Approximate values: calculated results with some random noise added.

Q: What is the approximate HSE06 binding energy Eb (positive if bound) for neutral defects for Al on Si's site next to Al on Si's site in beta-Si3N4 (P63/m)? A: 0.50 eV.
What does approximate HSE06 give for the binding energy Eb (positive if bound) for neutral defects of the Zn-S pair (ZnGa–SN) in wurtzite gallium(III) nitride? about 3.6 eV.
Evaluating the binding energy Eb (positive if bound) for neutral defects for the H-Si pair (H_{i}–Si_{Hf}) in baddeleyite-type hafnia with approximate HSE06 gives 1.67 eV.
In approximate HSE06, the binding energy Eb (positive if bound) for neutral defects associated with the vacancy-Mg pair (VAl–MgAl) in wurtzite aluminum nitride (#186) (remark: Mg_Al–v_Al can rearrange into a lower defect; v_Al can rearrange into a lower defect) is about 0.7 eV.
When the Te-In pair (TeAs–InGa) in ZB gallium(III) arsenide is treated with approximate HSE06, the binding energy Eb (positive if bound) for neutral defects is about 0.16 eV.
The approximate HSE06 prediction for the binding energy Eb (positive if bound) for neutral defects of the O-P pair (O_{i}–P_{Si}) in β-silicon nitride is about 3.24 eV.
The binding energy Eb (positive if bound) for neutral defects that approximate HSE06 assigns to the C-Al pair (CO–AlSi) in alpha-quartz silicon dioxide (remark: Al_Si–C_O(0) has rearranged away from the named sites) is about 2.66 eV.
The approximate HSE06 prediction for the binding energy Eb (positive if bound) for neutral defects of the H-Se pair (H_{i}–Se_{Si}) in diamond cubic silicon is 1.48 eV.
Applied to the Sn-Hf pair (SnIn–HfIn) in monoclinic InGaZnO4 (IGZO) (#10, an ordered alloy), approximate HSE06 gives the binding energy Eb (positive if bound) for neutral defects as -0.59 eV.
